Surrogate-model predictions

| formula | theory | remark | interfacial cleavage energy [J/m2] |
|---|---|---|---|
| Al3Sc(111) coating on V2C(110) | ML-r²SCAN+rVV10 | this method has passed no lab check, and failed one on pairs that react | 3.27 |
| TiN(001) coating on W2C(101) | ML-r²SCAN+rVV10 | this method has passed no lab check, and failed one on pairs that react | 3.05 |